Surrogate-model predictions

With ML-estimated r²SCAN+rVV10, we obtain for a Cmcm ZrSi<sub>2</sub> (010)/Fd-3m YNi<sub>2</sub> (111) stack a W<sub>sep</sub> of 3.78 J/m^2.
With ML-estimated r²SCAN+rVV10, we obtain for a P6<sub>3</sub>/mmc Ti<sub>2</sub>GaN (0001)/Pmmn Ag<sub>3</sub>Sn (100) stack a W<sub>sep</sub> of 3.66 J/m^2.
With ML-estimated r²SCAN+rVV10, we obtain for a P4/mcc TaTe<sub>4</sub> (100)/P6/mmm YSi<sub>2</sub> (11-20) stack a W<sub>sep</sub> of 0.65 J/m^2.
Calculations on a C2/m NbSb<sub>2</sub> (001)/Fm-3m Rh (111) stack with ML-estimated r²SCAN+rVV10 yield a W<sub>sep</sub> of 4.04 J/m^2.
With ML-estimated r²SCAN+rVV10, we obtain for Sn (100) on top of Y<sub>2</sub>Si<sub>2</sub>O<sub>7</sub> (110) (remark: this method failed a lab check: a work of adhesion's change between two substrates) a W<sub>sep</sub> of 0.48 J/m^2.
Calculations on a Pm-3m TaIr<sub>3</sub> (111)/Pm-3m YbIn (111) stack with ML-estimated r²SCAN+rVV10 yield a W<sub>sep</sub> of 3.46 J/m^2.
Calculations on Fd-3m LaNi2(110) on R-3m RbLuSe2(10-14) with ML-estimated r²SCAN+rVV10 (remark: this method failed a lab check: work of separation) yield a W<sub>sep</sub> of 0.82 J/m^2.
With ML-estimated r²SCAN+rVV10, we obtain for Pm-3m AuZn(110) on P42/mmc PtS(101) (remark: this method failed a lab check: work of separation) a W<sub>sep</sub> of 1.67 J/m^2.
Calculations on a F-43m CuI (100)/Fm-3m PbS (100) stack with ML-estimated r²SCAN+rVV10 yield a W<sub>sep</sub> of 0.47 J/m^2.
With ML-estimated r²SCAN+rVV10, we obtain for a Pnma SrSnO<sub>3</sub> (001)/Imma NiFe<sub>2</sub>O<sub>4</sub> (100) [spinel (110)] stack a W<sub>sep</sub> of 3.07 J/m^2.
Calculations on C2 Ni5Ge3(110) on Pm-3m SmRh(100) with ML-estimated r²SCAN+rVV10 yield a W<sub>sep</sub> of 3.8 J/m^2.
Calculations on a Fm-3m GdSb (100)/Fm-3m RbH (100) stack with ML-estimated r²SCAN+rVV10 (remark: this method failed a lab check: work of separation) yield a W<sub>sep</sub> of 0.54 J/m^2.